These calculated values have been blurred a little, so none is exact

monoclinic HfO2 (P21/c), La on Hf's site next to Zr on Hf's site by approximate HSE06 -> binding energy (positive if they attract) (between neutral defects) -0.19 eV